# Properties predicted by machine learning for materials that may not exist (not simulated directly)

tetragonal Ta-Ti-Ga-Ru compound Ta₁₂TiGa₂Ru₃ [I422]
functional: ML-r²SCAN
highest plasma frequency: 3.2 eV

PdPtSbTe [R-3m]
functional: ML-r²SCAN
highest plasma frequency: 5.9 eV

rhombohedral scandium palladium carbide Sc₂PdC₂ [R3̄m]
functional: ML-r²SCAN
highest plasma frequency: 3.8 eV

Mg5Au6Zn [Immm]
functional: ML-r²SCAN
highest plasma frequency: 8.1 eV

orthorhombic DyAl₅Cu₄Mo₈Ir₁₀ [Pmm2]
functional: ML-r²SCAN
highest plasma frequency: 3.6 eV

hexagonal La-Au-Sn compound La₆AuSn₂ [P6̄2m]
functional: ML-r2SCAN+rVV10
highest plasma frequency: 2.4 eV

tetragonal Ba-Ti-Nb-Ga compound Ba₃Ti₂NbGa₆ [P4/mmm]
functional: ML-r²SCAN
highest plasma frequency: 3.2 eV

tetragonal Ba₃₆Si₈Ni₆Pd₅Au₁₈ [I4/mmm]
functional: ML-r²SCAN
highest plasma frequency: 1.8 eV

tetragonal AgCeSbO [P4/nmm]
functional: ML-r²SCAN
highest plasma frequency: 1.9 eV

orthorhombic Ag₃SbSe₄ [Pmn2₁]
functional: ML-r2SCAN+rVV10
highest plasma frequency: 0.4 eV

monoclinic copper rhodium sulfide CuRhS₄ [P2₁/c]
functional: ML-r²SCAN
highest plasma frequency: 2.4 eV

orthorhombic CuScGeTe₃ [Cmcm]
functional: ML-r2SCAN+rVV10
highest plasma frequency: 1.8 eV

orthorhombic Mg-Zr-Sc-Ag compound Mg₈Zr₃Sc₁₆Ag₆ [Fmmm]
functional: ML-r²SCAN
highest plasma frequency: 2.0 eV

tetragonal YBi₂Mg₂O₄Os₂ [I4/mmm]
functional: ML-r²SCAN
highest plasma frequency: 4.3 eV

orthorhombic Ni-Pd-Au-Zn compound NiPdAuZn [Pmmm]
functional: ML-r²SCAN
highest plasma frequency: 5.2 eV

SrCaMg2Au4 [R-3m]
functional: ML-r²SCAN
highest plasma frequency: 6.2 eV

tetragonal Y-Zr-Sc-Al compound Y₅Zr₄Sc₅Al₂ [I4/mmm]
functional: ML-r²SCAN
highest plasma frequency: 2.3 eV

monoclinic lanthanum scandium sulfide La₄Sc₁₁S₂₂ [C2/m]
functional: ML-r²SCAN
highest plasma frequency: 2.0 eV

rhombohedral Ni-Zr-Cu-Ti compound NiZr₂Cu₄Ti₄ [R3̄m]
functional: ML-r²SCAN
highest plasma frequency: 2.3 eV

tetragonal La-Ga-Pt compound LaGaPt₂ [P4/nmm]
functional: ML-r2SCAN+rVV10
highest plasma frequency: 4.9 eV

tetragonal cerium nickel boride CeNiB₄ [I4/mmm]
functional: ML-r²SCAN
highest plasma frequency: 2.1 eV

rhombohedral yttrium aluminum silicide YAl₃Si₃ [R3̄]
functional: ML-r²SCAN
highest plasma frequency: 2.1 eV

hexagonal Ag-W-Zn compound Ag₂WZn₆ [P6/mmm]
functional: ML-r²SCAN
highest plasma frequency: 5.6 eV

orthorhombic holmium aluminum germanide Ho₂AlGe₂ [Immm]
functional: ML-r²SCAN
highest plasma frequency: 5.5 eV